{"formula": "In10MgO16", "sg": "R3m", "xc": "ML-r2SCAN", "average linear thermal expansivity at T = 300 K [ppm/°C]": 6.0}
{"formula": "NaNd2O6Ta", "sg": "P2_1/c", "xc": "ML-r2SCAN, quasi-harmonic to first order", "mean linear thermal expansion coefficient at 300 K from r2SCAN [ppm/°C]": 10.2}
{"formula": "Ba4Ir6O19", "sg": "I23", "xc": "ML-r2SCAN, quasi-harmonic to first order", "mean linear thermal expansion coefficient at 300 K from r2SCAN [ppm/°C]": 7.5}
{"formula": "Ac6O12Se", "sg": "R-3", "xc": "ML-r2SCAN, quasi-harmonic to first order", "mean linear thermal expansion coefficient at 300 K from r2SCAN [ppm/°C]": 9.0}
{"formula": "Al5C12Ga15P4", "sg": "P6_3/mmc", "xc": "ML-r2SCAN", "average linear thermal expansivity at T = 300 K [ppm/°C]": 6.2}
{"formula": "B4HfO8", "sg": "C2/c", "xc": "ML-r2SCAN, quasi-harmonic to first order", "mean linear thermal expansion coefficient at 300 K from r2SCAN [ppm/°C]": 4.2}
{"formula": "Cu2Ge2Sc", "sg": "I4/mmm", "xc": "ML-r2SCAN", "average linear thermal expansivity at T = 300 K [ppm/°C]": 14.4}
{"formula": "Ba2O6SbTl", "sg": "C2/m", "xc": "ML-r2SCAN, quasi-harmonic to first order", "mean linear thermal expansion coefficient at 300 K from r2SCAN [ppm/°C]": 10.2}
{"formula": "Sc3Mn24Ag2Pd2", "sg": "I4/mmm", "xc": "ML-r2SCAN", "average linear thermal expansivity at T = 300 K [ppm/°C]": 14.5}
{"formula": "F2La2LiLuO8Si2", "sg": "P2_1", "xc": "ML-r2SCAN, quasi-harmonic to first order", "mean linear thermal expansion coefficient at 300 K from r2SCAN [ppm/°C]": 9.0}
{"formula": "Sr8Te", "sg": "P-62m", "xc": "ML-r2SCAN", "average linear thermal expansivity at T = 300 K [ppm/°C]": 19.9}
{"formula": "CaO3Rb", "sg": "I4/mcm", "xc": "ML-r2SCAN, quasi-harmonic to first order", "mean linear thermal expansion coefficient at 300 K from r2SCAN [ppm/°C]": 21.6}
{"formula": "Ca2O4Sn", "sg": "I4_1/a", "xc": "ML-r2SCAN, quasi-harmonic to first order", "mean linear thermal expansion coefficient at 300 K from r2SCAN [ppm/°C]": 8.7}
{"formula": "AlN4Sc7", "sg": "Pbcn", "xc": "ML-r2SCAN", "average linear thermal expansivity at T = 300 K [ppm/°C]": 8.0}
{"formula": "Al4HfTa", "sg": "F-43m", "xc": "ML-r2SCAN, quasi-harmonic to first order", "mean linear thermal expansion coefficient at 300 K from r2SCAN [ppm/°C]": 8.7}
{"formula": "Bi4Ga3Se", "sg": "Pm", "xc": "ML-r2SCAN+rVV10, quasi-harmonic to first order", "mean linear thermal expansion coefficient at 300 K from r2SCAN [ppm/°C]": 15.1}
{"formula": "Bi3Ir3Se4", "sg": "I-43m", "xc": "ML-r2SCAN, quasi-harmonic to first order", "mean linear thermal expansion coefficient at 300 K from r2SCAN [ppm/°C]": 8.2}
{"formula": "La2LiRh4Zn31", "sg": "I4_1/amd", "xc": "ML-r2SCAN", "average linear thermal expansivity at T = 300 K [ppm/°C]": 17.0}
{"formula": "Cs2SSe", "sg": "P31m", "xc": "ML-r2SCAN", "average linear thermal expansivity at T = 300 K [ppm/°C]": 29.6}
{"formula": "Ag2Cl4K2Rb", "sg": "Pnma", "xc": "ML-r2SCAN, quasi-harmonic to first order", "mean linear thermal expansion coefficient at 300 K from r2SCAN [ppm/°C]": 31.8}
{"formula": "CoGe", "sg": "P6/mmm", "xc": "ML-r2SCAN", "average linear thermal expansivity at T = 300 K [ppm/°C]": 10.3}
{"formula": "BaO6TaV", "sg": "Pmc2_1", "xc": "ML-r2SCAN+rVV10, quasi-harmonic to first order", "mean linear thermal expansion coefficient at 300 K from r2SCAN [ppm/°C]": 9.7}
{"formula": "Ni2O4Si", "sg": "Fd-3m", "xc": "ML-r2SCAN, quasi-harmonic to first order", "mean linear thermal expansion coefficient at 300 K from r2SCAN [ppm/°C]": 5.8}
{"formula": "CaO5Se2", "sg": "Pbcn", "xc": "ML-r2SCAN", "average linear thermal expansivity at T = 300 K [ppm/°C]": 11.9}
{"formula": "Zn4TeS3", "sg": "R3m", "xc": "ML-r2SCAN+rVV10", "average linear thermal expansivity at T = 300 K [ppm/°C]": 7.9}
{"formula": "AlIn7Ga2As10", "sg": "I-42d", "xc": "ML-r2SCAN+rVV10", "average linear thermal expansivity at T = 300 K [ppm/°C]": 5.3}
{"formula": "SrAsO3", "sg": "Cm", "xc": "ML-r2SCAN, quasi-harmonic to first order", "mean linear thermal expansion coefficient at 300 K from r2SCAN [ppm/°C]": 12.1}
{"formula": "Al4C5Zr2", "sg": "R-3m", "xc": "ML-r2SCAN", "average linear thermal expansivity at T = 300 K [ppm/°C]": 6.0}
{"formula": "As3Ba4Ru2Sc10Si3Sr", "sg": "P4mm", "xc": "ML-r2SCAN", "average linear thermal expansivity at T = 300 K [ppm/°C]": 11.2}
{"formula": "MnP2Zn2", "sg": "P-3m1", "xc": "ML-r2SCAN+rVV10, quasi-harmonic to first order", "mean linear thermal expansion coefficient at 300 K from r2SCAN [ppm/°C]": 15.1}
{"formula": "NiTh4Y4", "sg": "I4/mmm", "xc": "ML-r2SCAN, quasi-harmonic to first order", "mean linear thermal expansion coefficient at 300 K from r2SCAN [ppm/°C]": 10.1}
{"formula": "CuKPaS3", "sg": "Cmcm", "xc": "ML-r2SCAN, quasi-harmonic to first order", "mean linear thermal expansion coefficient at 300 K from r2SCAN [ppm/°C]": 18.2}